The numbers that follow are not calculations or measurements: all are machine-learned estimates of what the specified method would give. Some random noise has been added.

Evaluating the pair binding energy for neutral defects (positive = bound) for Te on Se's site next to interstitial Cr in 2H-WSe2 (P63/mmc) with ML-estimated HSE06 gives -0.5 eV.
Using ML-estimated HSE06, we find that the binding energy (positive if they attract) (between neutral defects) for a manganese–indium defect pair (Mn_Al–In_Al) in 2H-AlN is 0.9 eV.
In ML-estimated HSE06, the pair binding energy (neutral defects, positive if bound) associated with N_{O}–Au_{i} in IGZO (InGaZnO4) (P2/m, #10, alloy in an ordered configuration) is 0.91 eV.
With ML-estimated HSE06, the binding energy (positive if they attract) (between neutral defects) for the zirconium–carbon complex (Zr<sub>i</sub>–C<sub>S</sub>) in 2H-MoS<sub>2</sub> is 3.0 eV.
For the pairing energy (neutral defects, positive if bound) of a Ba-on-Ce substitution next to an interstitial Zr atom in ceria (CeO2) (No. 225), ML-estimated HSE06 yields about 3.6 eV.
In the ML-estimated HSE06 description of the sulfur-cobalt pair (S(i)–Co(i)) in CuAu-I ordered In0.5Ga0.5As (an ordered alloy), the pairing energy (energy cost of separating the pair) for neutral pair from neutral constituents is 0.9 eV.
What does ML-estimated HSE06 give for the binding energy (positive if they attract) (between neutral defects) of the H-As pair (H(i)–As(O)) in copper oxide Cu2O (Pn-3m)? about 1.7 eV.
If ML-estimated HSE06 is used for C on O's site next to C on O's site in rutile SnO2 (P42/mnm), the resulting binding energy (positive if they attract) (between neutral defects) is about 2.97 eV.
Property: binding energy (positive if they attract) (between neutral defects); system: a substitutional Ag impurity at the In site next to a substitutional Ru impurity at the In site in InP (indium phosphide); ML-estimated HSE06 value: about 0.0 eV.
If you need the E_bind (positive = bound) for neutral defects for interstitial Pt next to interstitial Ag (Pt(i)–Ag(i)) in zircon (ZrSiO4), ML-estimated HSE06 gives 1.5 eV.
The value we adopt for the ML-estimated HSE06 E_bind for neutral defects (positive if bound) of the H–Ti complex (H(As)–Ti(i)) in zinc-blende boron arsenide is 3.7 eV.
ML-estimated HSE06 puts the binding energy E_b for neutral pair from neutral constituents (> 0 is attractive) for a Ta interstitial defect adjacent to Sb at the C position in 3C-carborundum (F-43m) at 0.2 eV.
Based on ML-estimated HSE06, the complex binding energy for neutral pair from neutral constituents (positive means attraction) for interstitial Cl next to interstitial F in hexagonal La2O3 (P-3m1) is estimated at 1.1 eV.
